| Crystal | Space group | Functional | Remark | Result |
|---|---|---|---|---|
| Fe2GaGe | R3m | ML-r2SCAN meta-GGA | without LO-TO splitting | top zone-centre optical mode 288 1/cm |
| Cl2CsFeO | Pbcm | ML-HSE06 hybrid DFT | - | formation energy from the elements -1.71 eV per atom |
| junction between Si0.09375Ge0.90625 and Zn0.625Mg0.375S, strained to ZnS (001) | - | ML-HSE06+SOC | this method failed a lab check | VBM of Si0.09375Ge0.90625 relative to Zn0.625Mg0.375S 2.53 eV |
| Na3NO4 (trisodium orthonitrate) | Pbca | ML-HSE06 hybrid DFT | - | predicted bandgap energy 5.40 eV |